These calculated values have been blurred a little, so none is exact

approximate HSE06 run on monoclinic HfO2 [P21/c], F on O's site next to S on O's site (remark: F_O–S_O(+5) may not be converged; a level of F_O–S_O may be missing) finished: complex binding energy ((F_O–S_O)⁺⁵ formed from F_O⁺¹ + S_O⁺⁴, isolated defects minus complex) = -0.7 eV
approximate HSE06 run on zinc-blende ZnTe [F-43m], diffusion of Zn-site Ca via Zn vacancies, charge state -2 finished: three-dimensional migration energy = 1.34 eV
approximate r2SCAN run on orthorhombic yttrium fluoride [Pnma], W_i diffusion, charge state +2, unpaired electrons: 2 finished: migration energy along [0 1 0] = 1.71 eV
approximate HSE06 run on rutile titanium dioxide, vacancy-F pair (VTi–FO) (remark: sensitive to the host's soft mode; F_O–v_Ti(+2) can rearrange into a lower defect; the host may rearrange around F_O–v_Ti(+2); a lower state of F_O–v_Ti(+2) may be missing; the host may rearrange around F_O–v_Ti(+1); F_O–v_Ti can rearrange into a lower defect) finished: E_CBM - E(+1/+2) = 2.72 eV
approximate HSE06 run on β-gallium(III) oxide [C2/m], vacancy-In pair (VGa–InGa) (remark: In_Ga–v_Ga(-3) may not be converged; In_Ga–v_Ga can rearrange into a lower defect; v_Ga can rearrange into a lower defect) finished: complex binding energy ((In_Ga–V_Ga)⁻³ formed from In_Ga⁰ + V_Ga⁻³, isolated defects minus complex) = -0.41 eV
approximate HSE06 run on alpha-quartz silica, H-B pair (H_i–B_Si) (remark: B_Si–H_i(-2) is lower with its parts further apart; the host may rearrange around B_Si–H_i(-2)) finished: E_CBM - E(-2/0) = 1.29 eV
approximate HSE06 run on zinc-blende cadmium telluride [F-43m], H-In pair (H_i–In_Cd) finished: E_CBM - E(0/+2) = 0.43 eV
approximate HSE06 run on monoclinic ordered Hf0.5Zr0.5O2 [Pc], Al-Al pair (AlZr–AlHf), ordered alloy structure finished: complex binding energy (EF = Ev + Eg/2, isolated defects minus complex) = 0.02 eV
approximate r2SCAN run on tetragonal tin monoxide [P4/nmm], Ge_i diffusion, charge state 0 finished: ΔEm for migration in the (0 0 1) plane = 0.38 eV
approximate HSE06 run on wurtzite gallium nitride, Be-Al pair (Be_i–Al_Ga) (remark: at or just beyond a band edge in HSE06) finished: E(+1/+2) - E_VBM = 3.2 eV
approximate HSE06 run on monoclinic ZrO2 [P21/c], Sc on Zr's site next to interstitial F (remark: Sc_Zr–F_i(0) can rearrange into a lower defect; the host may rearrange around Sc_Zr–F_i(0); Sc_Zr–F_i can rearrange into a lower defect; the host may rearrange around F_i(0); F_i can rearrange into a lower defect) finished: complex binding energy (neutral defects, isolated defects minus complex) = 1.02 eV
approximate HSE06 run on B4 zinc oxide, Li-Na pair (Li_i–Na_Zn) (remark: a level of Na_Zn may be missing) finished: complex binding energy (neutral defects, isolated defects minus complex) = 3.27 eV
approximate HSE06 run on cubic yttria [Ia-3], vacancy-Al pair (VO–AlY) finished: complex binding energy ((Al_Y–V_O)⁺¹ formed from Al_Y⁰ + V_O⁺¹, isolated defects minus complex) = 0.65 eV
approximate r2SCAN run on rhombohedral lithium tantalate [R3c], Si_i diffusion, charge state +2 finished: three-dimensional migration energy = 3.08 eV
approximate HSE06 run on corundum (aluminum oxide), vacancy-F pair (VO–FO) finished: complex binding energy ((F_O–V_O)⁰ formed from F_O⁺¹ + V_O⁻¹, isolated defects minus complex) = 1.12 eV
approximate HSE06 run on orthorhombic disilicon dinitride oxide [Cmc21], Ar_i diffusion, charge state 0 finished: migration energy along [0 0 1] = 0.59 eV